At the ML-r2SCAN+U level, Li₂RbVOF₅ (I4mm, tetragonal) shows an average electron effective mass of 16.4 mₑ.

At the ML-r2SCAN+rVV10 level, Pu2U2Tl4Sn3S12 (Pmmm) shows a bulk modulus of 47.5 GPa.

According to ML-RPBE, the Sr₂Ge₂Sb₂OF₂ (103) surface (I4/mmm, tetragonal) has a DFT (RPBE) adsorption energy for O* of -0.01 eV.

According to ML-r2SCAN+rVV10 with HSE06 band edges, the tetragonal InGaP₂(100) [zincblende (110)]/cubic gallium antimonide (111)A interface has a VBM of InGaP₂ relative to GaSb of -0.74 eV.